Machine-learning estimates, not calculations

formula	functional	work of separation W_sep [J/m²]
IrGe4 (0001) grown on TbHg (111)	ML-predicted r2SCAN+rVV10	2.87